Output of a DFT surrogate for possibly hypothetical materials:

| compound | space group | theory | estimated band gap [eV] |
|---|---|---|---|
| PuTl7 | Ima2 | ML-r2SCAN | 0.00 |